monoclinic MnAl2Sb2(PO4)6 (P21/c)
functional: ML-HSE06
estimated energy band gap: 4.16 eV

O-terminated diamond(111)–Hf2Cu interface
functional: ML-r2SCAN
interfacial energy γ: -6.55 J/m²

orthorhombic HgAlBiSc (Cmmm), (111) surface plane
functional: ML-r2SCAN+rVV10
γ_surf: 0.63 J/m²

orthorhombic Lu6AlCu3NO11 (Pca21)
functional: ML-r2SCANh
remark: without LO-TO splitting
maximum zone-center phonon frequency (no LO-TO splitting): 810 cm-1

Ga2AsSb(001)–Hf3Ge2 interface
functional: ML-r2SCAN
interfacial energy γ: 0.48 J/m²

a-Zr0.9Ta0.1O2.05/tungsten diselenide monolayer heterojunction
functional: ML-r2SCAN with hybrid band edges
remark: a learned potential made the glass; this method failed a lab check
conduction band offset (insulator relative to the semiconductor): 0.95 eV

monoclinic Ca2ThCd2Sb4 (C2/m)
functional: ML-HSE06
estimated energy band gap: 0.27 eV

triclinic Ba2Br3F13 (P-1), (100) surface plane
functional: ML-r2SCAN
E_vac − E_VBM: 7.74 eV

F-43m BN(110) on P42/mnm SnO2(110)
functional: ML-r2SCAN+rVV10 with HSE06 band edges
valence band lineup (film measured from the substrate): 1.37 eV

PdPb2 on Si(001), with segregated Ca
functional: ML-r2SCAN with HSE06 band edges
remark: this method failed a lab check
electron barrier height: 0.49 eV

rhombohedral Ca(BF4)2 (R-3)
functional: ML-r2SCAN+rVV10
valence-band hole effective mass: 18.8 m₀

Ge13Si78Sb9 glass (at.%)
functional: ML-r2SCAN+D3
remark: a learned potential made the glass
estimated E_gap (excl. tail states): 1.62 eV